| Compound | Functional | Remark | ΔE_form [eV atom⁻¹] |
|---|---|---|---|
| amorphous 42.7B2O3–39.1In2O3–18.2SiO2 (mol%) | ML-r²SCAN+rVV10 | a learned potential made the glass | -2.28 |
| a-Lu0.61Si0.34Mg0.05O1.001N0.429 | ML-r²SCAN+rVV10 | a learned potential made the glass | -2.84 |
| amorphous 66ZnO–29.3SnO2–4.7In2O3 (mol%) | ML-r²SCAN+rVV10 | a learned potential made the glass | -1.65 |
| amorphous 78SnO2–22HfO2 (mol%) | ML-r²SCAN+rVV10 | a learned potential made the glass | -2.16 |
| a-Na19As62Se19 | ML-r²SCAN+rVV10 | a learned potential made the glass | -0.18 |
| a-Ge20Sb10Te70 | ML-r²SCAN+rVV10 | a learned potential made the glass | 0.06 |
| a-Si0.59Al0.31Ba0.1O0.984N0.507 | ML-r²SCAN+rVV10 | a learned potential made the glass | -2.39 |
| amorphous 86.3SiO2–9.3Y2O3–4.4CaO (mol%) | ML-r²SCAN+rVV10 | a learned potential made the glass | -3.13 |
| a-B39N33H28 (2.505 g/cm3) | ML-r²SCAN+rVV10 | a learned potential made the glass | -0.56 |
| amorphous Ta61C39 oxide | ML-r²SCAN+rVV10 | a learned potential made the glass | -2.71 |
| a-Ti23Si11Sn9Te57 | ML-r²SCAN+rVV10 | a learned potential made the glass | -0.30 |
| a-Hf0.56La0.44O0.47N0.873 | ML-r²SCAN+rVV10 | a learned potential made the glass | -2.38 |